Please note that all values here are machine-learned estimates of the indicated method's results, not actual calculations or measurements. Some random noise has been added.

For a defect pair of a manganese-for-silicon substitution and a tantalum-for-silicon substitution in zinc blende SiGe (F-43m, an ordered alloy), the pair binding energy (positive = bound) for neutral defects expected from surrogate DFT-HSE06 is about 1.0 eV.
At the surrogate DFT-HSE06 level, the interstitial binding energy (relative to the existing neutral cluster and a distant neutral interstitial, positive if bound) for one C atom in an interstitial position attached to a single As3V defect in diamond-cubic Ge (Fd-3m) is about 1.8 eV.
Here the trapping energy (energy released when the neutral cluster binds one more neutral interstitial) for the defect in diamond-cubic Ge (Fd-3m) made by adding a single Zn interstitial to the In3V complex is given by surrogate DFT-HSE06 as 2.7 eV.
Entry for Na on Ge's site next to interstitial Pd in zinc-blende SiGe (F-43m, an ordered alloy): surrogate DFT-HSE06 binding energy (positive if they attract) (between neutral defects) = 2.9 eV.
Evaluating the interstitial trapping energy for diamond cubic Si (Fd-3m) containing an interstitial Ni atom attached to a cluster of two Al substituted next to a vacancy (remark: all defects neutral) with surrogate DFT-HSE06 gives 2.4 eV.
The predicted binding energy of the complex (positive = bound) for neutral pair from neutral constituents for a vacancy of Ge next to Sb on Si's site in zinc-blende SiGe (F-43m, an ordered alloy), using surrogate DFT-HSE06, is about 1.5 eV.
Question: For the (W_{Si} + V_{Ge}) complex in zinc-blende Si₀.₅Ge₀.₅ (an ordered alloy), what is the complex binding energy (positive = bound) for neutral pair from neutral constituents in surrogate DFT-HSE06? Answer: 2.3 eV.
The surrogate DFT-HSE06 number for the capture energy (drop in energy on adding one neutral interstitial to the neutral cluster) of the complex formed when an extra Zr atom between lattice sites joins the dopant-decorated vacancy BeV in diamond-cubic Ge (Fd-3m) is about 3.4 eV.
The predicted complex binding energy (energy cost of separating the pair) for neutral defects for Te on Ge's site next to interstitial S in diamond-cubic Ge (Fd-3m), using surrogate DFT-HSE06, is 0.87 eV.
According to surrogate DFT-HSE06, the binding energy Eb (neutral pair from neutral constituents, positive = bound) for Mn at the Ge position paired with Cu at the Ge position in zinc-blende SiGe (atomically ordered alloy) equals 0.6 eV.
With the surrogate DFT-HSE06 functional, the stepwise interstitial binding energy for a vacancy whose nearest neighbours include three Sb in α-Ge after capturing the Hf interstitial (remark: all defects neutral) works out to 1.7 eV.
Density functional theory with surrogate DFT-HSE06 puts the incremental interstitial binding energy for a vacancy decorated with three N on adjacent substitutional sites in germanium with a single Ag interstitial attached (remark: all defects neutral) at 3.0 eV.
For Ga on Si's site next to Sr on Si's site in diamond cubic Si (Fd-3m), we find the surrogate DFT-HSE06 binding energy for neutral defects (positive = bound) to be 0.9 eV.
For the pairing energy for neutral defects (> 0 is attractive) for a vacancy of Si next to Cr on Si's site in zinc-blende SiGe (F-43m, an ordered alloy), the surrogate DFT-HSE06 value is 0.2 eV.
Our surrogate DFT-HSE06 estimate of the trapping energy (energy released when the neutral cluster binds one more neutral interstitial) for the Se2V cluster in diamond cubic Si (Fd-3m) after capturing the Pd interstitial is about 2.5 eV.
The predicted neutral-interstitial binding energy for the defect in Si-I made by adding the Cu_i defect to a complex of one vacancy and one S on adjoining lattice sites, using surrogate DFT-HSE06, is 3.43 eV.
The surrogate DFT-HSE06 functional places the complex binding energy for neutral pair from neutral constituents (> 0 is attractive) for an interstitial Au atom complexed with Zr replacing Ge in zinc-blende Si₀.₅Ge₀.₅ (atomically ordered alloy) at about 3.05 eV.
